A fitted model's guesses for materials that may not exist (not simulated directly):

## NdLuTi2O7 [Ima2]
ML-r2SCAN+U and HSE06 results
reflectance R (hν < Eg): 0.142

## SnAg2BaTeSe3 [P1, triclinic]
ML-HSE06 hybrid DFT results
reflectance R (hν < Eg): 0.211

## ZrK2O3 [Cmc21, orthorhombic]
ML-HSE06 hybrid DFT results
reflectance R (hν < Eg): 0.0624

## Si3Ge2Se4S6 [P1, triclinic]
ML-r2SCAN and r2SCAN+rVV10 results
reflectance R (hν < Eg): 0.150

## Ba6SbP3 [P21/m]
ML-HSE06 hybrid DFT results
reflectance R (hν < Eg): 0.210

## Mo3Zn2O8 [P63mc, hexagonal]
ML-r2SCAN+U results
reflectance R (hν < Eg): 0.181

## Y2Eu2H3BrCl4 [I-42m, tetragonal]
ML-PBEsol+U results
reflectance R (hν < Eg): 0.150

## Rb4OCl2 [I4/mmm]
ML-HSE06 hybrid DFT results
reflectance R (hν < Eg): 0.0486

## Al2Cu2O5 [Pna21, orthorhombic]
ML-r2SCAN and HSE06 results
reflectance R (hν < Eg): 0.101

## AgH7C5O2 [P21/c]
ML-r2SCAN and HSE06 results
reflectance R (hν < Eg): 0.0662

## RhCo3La4Sr4Se12 [Cmcm, orthorhombic]
ML-r2SCAN and r2SCAN+rVV10 results
reflectance R (hν < Eg): 0.234

## BiAgOS [Pcca, orthorhombic]
ML-HSE06 hybrid DFT results
reflectance R (hν < Eg): 0.235

## Ba4In2BiSbSe10 [Cmc21]
ML-r2SCAN and r2SCAN+rVV10 results
reflectance R (hν < Eg): 0.221

## NbLiSiO5 [C2/c, monoclinic]
ML-HSE06 hybrid DFT results
reflectance R (hν < Eg): 0.099

## Mo2Rb6O7 [P21/c, monoclinic]
ML-HSE06 hybrid DFT results
reflectance R (hν < Eg): 0.074

## AcO2 [I4/mmm, tetragonal]
ML-r2SCAN meta-GGA results
reflectance R (hν < Eg): 0.105